# Neural-network predictions for materials that may not exist

With ML-DFT (r2SCAN), we obtain for Mn2Pd3In in Cmmm a VLT (10 nm film) of 21.8 %.